Machine-learning estimates, not calculations

Calculations on Na on Cu's site next to Zr on Cu's site in cuprite Cu2O with ML-HSE06 yield a Fermi-level-dependent binding energy at the valence band's top of 0.24 eV.